amorphous 30Al<sub>2</sub>O<sub>3</sub>-38.6SnO<sub>2</sub>-12.9Ga<sub>2</sub>O<sub>3</sub>-18.6MgO (mol%)
functional: ML-r²SCAN+rVV10
remark: a learned potential made the glass
density ρ: 4.71 g/cm3